Calculated results with some random noise added

| Compound | Space group | System | Theory | Remark | Trap level Et − Ev (-2/-1) [eV] |
|---|---|---|---|---|---|
| monoclinic HfO2 | P21/c, No. 14 | defect pair of an interstitial lithium atom and magnesium replacing hafnium | approximate hybrid DFT (HSE06) | at or just beyond a band edge in HSE06 | 6.27 |